Approximate values: calculated results with some random noise added.

The relative energy E_rel on a lattice site in the 1st atomic plane of Si (main interface site taken as zero) obtained with approximate HSE06 hybrid DFT for substitutional Sb on Ge or Si sites at the Si0.75Ge0.25/Si(110) interface (incorporated dose: 1.19x10^14 at/cm2) (remark: the alloy is an ordered stand-in) is about 0.05 eV.
Next is the vacancy-F pair (VMg–FO) in rocksalt magnesium oxide, where approximate PBE0 puts the (0/-1) defect level above the top of the valence band at 0.8 eV.
Property: segregation energy from bulk In0.5Ga0.5P; system: interstitial Cu at the In0.5Ga0.5P/GaAs(001) interface (incorporated dose: 1.56x10^14 at/cm2); approximate HSE06 hybrid DFT value: 0.13 eV.
Question: For the O interstitial at the interface between Ge and the Si(110) substrate (incorporated dose: 0.8x10^14 at/cm2), what is the segregation energy from bulk Ge in approximate r2SCAN meta-GGA? Answer: -1.6 eV.
The ΔE_c (Sr0.7Sc0.3O1.15 relative to 4H-SiC) obtained with approximate r²SCAN with hybrid band edges for an amorphous Sr0.7Sc0.3O1.15/4H-SiC gate stack (remark: a learned potential made the glass; this method failed a lab check: barrier for electrons) is -0.43 eV.
For a system consisting of Pt(i) diffusion in β-gallium oxide (charge state +2), the approximate r2SCAN meta-GGA upper-bound estimate of the (2 0 -1) in-plane migration energy barrier is about 2.35 eV.
As for Cu(i) diffusion in orthorhombic disilicon dinitride oxide (charge state 0, unpaired electrons: 1), the barrier to migration in the [0 0 1] direction with approximate r2SCAN meta-GGA comes out at 0.63 eV.
Approximate HSE06+SOC | a Ga0.8125In0.1875N/Ga0.5Al0.5N heterostructure, coherently strained to (0001)-oriented In0.1875Al0.8125N (remark: this method failed a lab check: barrier for holes) | valence band step from Al0.5Ga0.5N to In0.1875Ga0.8125N | 0.60 eV
For the barrier to migration in the [0 1 0] direction of Pd migration by the interstitial mechanism in YF3 (Pnma, orthorhombic, charge 0), approximate r2SCAN meta-GGA yields about 0.1 eV.
Result for an amorphous Co0.50Si0.50 contact on Si (sample 1) with As in place of the Si atom at site 2 in the film (adjacent to 4 Co and 2 Si), approximate HSE06 (Ansatz, unrelaxed, k points: 2) level, dopant segregation energy referenced to the bulk: about -0.26 eV.
The approximate HSE06 hybrid DFT number for the metastable (+1/0) defect level below the bottom of the conduction band of F on the O site (FO) in ferroelectric orthorhombic hafnium oxide is about 0.46 eV.
Method: approximate r²SCAN+rVV10 with HSE06 band edges; property: conduction band step from BaZrO3 to Gd3Ga5O12; structure: BaZrO3(110) (Pm-3m) with a Gd3Ga5O12(110) (Ia-3d) overlayer (remark: 4f levels left out); value: about 0.07 eV.
The value we adopt for the approximate HSE06 hybrid DFT (0/-1) defect level above the top of the valence band of a zinc divacancy (VZn–VZn) in wurtzite zinc oxide (remark: the host may rearrange around v_Zn–v_Zn(0); the host may rearrange around v_Zn–v_Zn(-1)) is about 1.1 eV.
Method: approximate r²SCAN+rVV10 with HSE06 band edges; property: conduction band step from WSe2 to HfS2; structure: the HfS2/WSe2 vdW heterojunction; value: -1.52 eV.
Entry for Pnma MoO3(100) on P-4m2 CdZnTe2(100) [zincblende (110)]: approximate r²SCAN+rVV10 with HSE06 band edges conduction band step from CdZnTe2 to MoO3 = about -1.70 eV.
Evaluating the valence band step from ZrS3 to In2Se3-oct for the ZrS3/In2Se3-oct vdW heterojunction (remark: this method failed a lab check: barrier for holes) with approximate r²SCAN+rVV10 with HSE06 band edges gives -0.84 eV.
